Neural-network predictions for real and hypothetical materials (not simulated directly):

Crystal & Space group & Case & Theory & Remark & Result \\
\hline
CsGeAsOs$_2$O$_9$ & No. 4 & - & ML-r²SCANh & - & formation enthalpy -1.43 eV/atom \\
ScB2 & P6/mmm & (21-31) surface & ML-r2SCAN & - & WF 3.60 eV \\
Ba2CuGa3Ta4 & P-4m2 & Cu and Ga on each other's sites, charge: 0 & ML-r2SCAN & - & energy cost of swapping two nearby atoms -0.03 eV \\
stack with a mixed oxide of molybdenum (50%) and yttrium (50%) between amorphous SiO$_2$ and amorphous HfO$_2$ at a coverage of 3.6×10¹⁴ cations/cm² & - & - & ML-r2SCAN & a learned potential made the glass; this method failed a lab check; the HfO2 is largely crystalline & threshold voltage shift -0.257 V \\
amorphous Si43Te57 & - & - & ML-r²SCAN+rVV10 & a learned potential made the glass & dens. 4.18 g/cc \\
(001) NaMg$_4$As$_3$ surface & No. 123 & from the bulk band edges & ML-r²SCAN+rVV10 & - & ionisation energy 3.60 eV \\
(0001) La$_3$CSb surface & No. 194 & - & ML-r2SCAN & - & surface energy per unit area 0.68 J m-2 \\
hexagonal K$_3$As(10$\bar{1}$0)/orthorhombic MgSiN$_2$(100) & - & - & ML-r²SCAN+rVV10 with HSE06 band edges & - & ΔE$_v$ (film relative to the substrate) 2.18 eV \\
Al(111)/ML ZrSe$_3$ & - & - & ML-r²SCAN+rVV10 with HSE06 band edges & this method failed a lab check & n-SBH 0.32 eV \\
MgCu & No. 71 & - & ML-r²SCAN+rVV10 & - & B$_0$ 74 GPa \\
Ag$_9$Sb$_{15}$Pd$_8$Pt$_4$ & No. 15 & - & ML-r2SCAN & - & formation enthalpy -0.25 eV/atom \\
Sr$_2$BP$_2$F & No. 62 & - & ML-HSE06 & - & high-frequency dielectric constant 5.22 \\
film of a-Al$_{0.9}$Mg$_{0.1}$O$_{1.45}$ on SiGe & - & - & ML-r²SCAN with hybrid band edges & a learned potential made the glass; this method failed a lab check & conduction-band offset ΔE$_c$ (insulator relative to the semiconductor) 2.07 eV \\
AgAuScZnO$_4$ & No. 160 & - & ML-HSE06 & - & estimated VBM–CBM gap 0.13 eV \\
yttrium mononitride & No. 225 & boron on the nitrogen site & ML-DD-RSH-CAM & further charges may be stable & (0/+1) charge transition level above the VBM 0.63 eV \\
Heusler Co$_2$MnGe(111)/cubic C(111), fit 3 & - & - & ML-r²SCAN+rVV10 with HSE06 band edges & this method failed a lab check & n-SBH 4.15 eV \\